Compound, Space group, Case, Theory, Remark, Result
CoSi2 (110)/Mo (110) interface, -, -, ML-r2SCAN+rVV10, this method failed a lab check, ideal work of separation 4.7 J m⁻²
rhombohedral Cd7CuMg13Se7, #146, -, ML-GW (G0W0@r2SCAN), -, estimated E_g 0.5 eV
amorphous Sn0.07Ge0.1Te0.06Se0.77, -, -, ML-r2SCAN+rVV10, a learned potential made the glass, Young's modulus 14 GPa
tetragonal GaRu2V4Zn, #123, (101) face, ML-r²SCAN, -, work function 4.2 eV